| Compound | Space group | Theory | Room-temperature resistivity [μΩ-cm] |
|---|---|---|---|
| La3Au2 | P4/mbm | ML-PBEsol+SOC | 180 |
| Pt2PdY2 | Immm, orthorhombic | ML-PBEsol+SOC | 26.8 |
| Zr8C3Ir4 | C2/m | ML-r2SCAN meta-GGA | 71 |
| V4Y3La3As12 | P21/m, monoclinic | ML-r2SCAN meta-GGA | 106 |